crystal  symmetry  system  functional  remark  result
Sb14Te86 glass  -  -  ML-r²SCAN+D3  a learned potential made the glass  formation energy per atom 0.07 eV per atom
In0.5625Ga0.4375Sb/In0.5Ga0.5As on InAs(001)  -  -  ML-HSE06+SOC  this method failed a lab check  valence-band offset (In0.5625Ga0.4375Sb minus In0.5Ga0.5As) 0.64 eV
interface between La3Au and amorphous HfO2  -  -  ML-r²SCAN  a learned potential made the glass  W_sep (unrelaxed) 3.12 J m⁻²
orthorhombic Pb3O2(OH)Br  Pmc21  -  ML-r²SCAN+rVV10  -  conduction-band effective mass 0.52 m_0
trigonal Ca2PdIn6  P-3m1  (11-20) slab  ML-r²SCAN  -  E_vac − EF 3.80 eV
Pm-3m TbHg(100) on I4/mmm Ba4Sb2O(001)  -  -  ML-r²SCAN+rVV10 with HSE06 band edges  this method failed a lab check; 4f levels left out  Schottky barrier to the conduction band -0.15 eV
cubic La3GdO6  Ia-3  -  ML-r²SCAN  -  mean κ_lat at room temperature with no phonon–isotope scattering (r2SCAN phonon BTE) 6.2 W/(m·K)
monoclinic Sn7H12N4O3S  P21  -  ML-r²SCAN+rVV10  -  conduction-band effective mass 0.74 m_0
rhombohedral CdGa4As4S  R3m  As-site vacancy, at the allowed chemical potentials that minimize its formation energy  ML-r²SCAN+rVV10 with HSE06 band edges  further charges may be stable  ΔHf (EF = E_VBM + Eg/2) 2.18 eV
YMnRhAs2  R3  -  ML-r²SCAN  -  plasma energy 1.83 eV
orthorhombic TlSr2GdO5  Immm  -  ML-r²SCAN+rVV10  -  bulk modulus 115 GPa
Ni6Pd5As  P-62m  (10-10) surface  ML-r²SCAN  -  E_vac − EF 4.73 eV
hexagonal SnSeTe  P63mc  Te–Se exchange defect, charge: 0  ML-r²SCAN+rVV10  -  formation energy of a close antisite pair 0.08 eV
rock salt-type LiCl(001)/Mg(0001) interface  -  -  ML-r²SCAN+rVV10 with HSE06 band edges  -  Schottky barrier to the conduction band 3.62 eV
Zr3Cl  P63/mmc  (10-10) surface  ML-r²SCAN  -  E_vac − EF 3.66 eV
tetragonal Sc2FeNiCu2Al2  P-4m2  -  ML-r²SCAN  -  bulk modulus 116 GPa
rock salt-type LiCl(001)/Bi(0001) interface  -  -  ML-r²SCAN+rVV10 with HSE06 band edges  -  Schottky barrier to the conduction band 3.97 eV
tetragonal Fe2VAl  P4/mmm  -  ML-r²SCAN  -  plasma energy 2.12 eV
a-SiO2/a-HfO2 (oxide layer: 75% Pm + 25% Sc)  -  -  ML-r²SCAN  a learned potential made the glass; this method failed a lab check; the HfO2 is largely crystalline  Vt shift -0.469 V
Ir5ZnAs  P4/mmm  -  ML-r²SCAN+rVV10  -  modulus of rigidity 110 GPa
Cmcm NiB(010) on Pmc21 AlInN2(010) [wurtzite (10-10)]  -  -  ML-r²SCAN+rVV10 with HSE06 band edges  this method failed a lab check  Schottky barrier to the conduction band 0.85 eV
triclinic AlTl2FeO6  P1  -  ML-r²SCAN+rVV10  -  E_f -1.64 eV per atom
cubic La2ZnCuSi20Ni2  Pn-3  -  ML-r²SCAN  -  E_f -0.15 eV per atom
Al0.55Si0.45O1.725 glass  -  -  ML-r²SCAN+rVV10  a learned potential made the glass  formation energy per atom -3.06 eV per atom
interface between BiCa and amorphous ZrO2  -  -  ML-r²SCAN  a learned potential made the glass; this method failed a lab check  EWF 3.61 eV
hexagonal Ca3Ta6Si4O26  P-62m  -  ML-r²SCAN  without LO-TO splitting  maximum zone-center phonon frequency (no LO-TO splitting) 1147 cm^-1
C19Li15NO2  P-1  -  ML-r²SCAN+rVV10  -  conduction-band effective mass 1.48 m_0
rutile-type SnO2(100)/Cu(111) interface  -  -  ML-r²SCAN+rVV10 with HSE06 band edges  -  Schottky barrier to the conduction band -0.34 eV
triclinic EuZn(OH)4·H2O  P-1  -  ML-HSE06  -  predicted electronic band gap 1.24 eV
trigonal SrAlIO6  P-31c  (10-10) slab  ML-r²SCAN  -  E_surf 1.18 J m⁻²
monoclinic InV3O8  P21/m  O-site vacancy, at the allowed chemical potentials that minimize its formation energy  ML-r²SCAN with HSE06 band edges  further charges may be stable  ΔHf (EF = E_VBM + Eg/2) 0.90 eV
orthorhombic ReRhSi3  Pbcn  (011) slab, from the bulk band edges  ML-r²SCAN  -  ionization potential 4.87 eV